Surrogate-model predictions

* ZrTe₃(101̄) [P2₁/m] grown on YScO₃(100) [Pnma]: ML-estimated r2SCAN+rVV10 (remark: this method failed a lab check: work of separation) separation work 0.9 J m⁻²
* Mo₅Si₃(101) (W5Si3 type) with an Al(001) overlayer: ML-estimated r2SCAN+rVV10 (remark: this method has passed no lab check, and failed one on pairs that react) ideal work of separation (W_sep) 3.3 J m⁻²
* TiH₂(101) [I4/mmm] grown on CuRhO₂(101̄4) [R3̄m]: ML-estimated r2SCAN+rVV10 (remark: this method failed a lab check: work of separation) separation work 2.9 J m⁻²
* NdSe(100) [Fm3̄m] grown on WN(0001) [P6̄m2]: ML-estimated r2SCAN+rVV10 separation work 3.5 J m⁻²